Approximate values from a learned model for materials that may not exist (not simulated directly)

ML-HSE predicts that cubic Bi15CdSb16 (Im-3m) has an estimated band gap of 0.00 eV.